crystal	space group	theory	remark	result
Ba6As2P(001)	P21/c	ML-r2SCAN+rVV10	-	work function 2.30 eV
KMnGaF6	P-31c	ML-r2SCAN+U	-	electron effective mass 0.59 m0
InP(001) contacted by LaRu2	-	ML-r2SCAN with HSE06 band edges	this method failed a lab check	electron injection barrier 0.03 eV
Fe(110) on top of LiTaO3(10−10)	-	ML-r2SCAN+rVV10 with HSE06 band edges	-	electron injection barrier 1.13 eV
InAlP (In fraction 0.75)/AlGaAs (Al fraction 0.25) heterojunction on a (001) AlP substrate	-	ML-HSE06 + spin-orbit coupling	this method failed a lab check	electron barrier from In0.75Al0.25P into Al0.25Ga0.75As 0.23 eV
RhAu3In	Cmcm	ML-DFT-r2SCAN	-	rigidity modulus 31.6 GPa
ZnTe/Hg0.25Cd0.5625Mg0.1875Se heterojunction on a (001) ZnTe substrate	-	ML-HSE06 + spin-orbit coupling	this method failed a lab check	hole barrier from ZnTe into Hg0.25Cd0.5625Mg0.1875Se 0.73 eV
amorphous Si55Ta36Y9 oxynitride with 35% N	-	an ML model of a learned potential	-	specific mass 4.97 g/cm3